monoclinic bismuth telluride (BiTe2) (C2/m), for T = 300 K by ML-r²SCAN => wavenumber below which vibrational modes carry 90% of the heat current 65 1/cm
rhombohedral KN(PO4)2 (R-3) by ML-r²SCAN => electron density-of-states effective mass 17 m₀
Ni2Os (Immm) by ML-r²SCAN => imaginary part of the interband dielectric function at 1.25 eV 57
trigonal scandium titanium nitride (Sc2TiN2) (P-3m1) by ML-r²SCAN => solar absorptance of an opaque sample 48 %